Estimates from a network trained on simulations

LaMg2TaN4 in R3, No. 146, at 300 K by ML-DFT (r2SCAN) → median mean free path of heat carriers 90 nm
Ba2NdFe3O9 in P2_1/c, No. 14, at 300 K by ML-r²SCAN+U → median mean free path of heat carriers 19 nm
Sc2CoSbO8 in Cmmm, No. 65, at 300 K by ML-r²SCAN+U → median mean free path of heat carriers 32 nm
Na3P7Os3 in Fm-3, No. 202, at 300 K by ML-DFT (r2SCAN) → median mean free path of heat carriers 43 nm
Cs4Ba3As4 in Immm, No. 71, at 300 K by ML-DFT (r2SCAN) → median mean free path of heat carriers 7 nm
1:2 ordered perovskite Ba3CoTa2O9, at 300 K by ML-DFT (r2SCAN) → median mean free path of heat carriers 23 nm
SrZr2O5 in C2/m, No. 12, at 300 K by ML-DFT (r2SCAN) → median mean free path of heat carriers 2.0 nm
BaNdAgO3 in P2_1/m, No. 11, at 300 K by ML-DFT (r2SCAN) → median mean free path of heat carriers 24 nm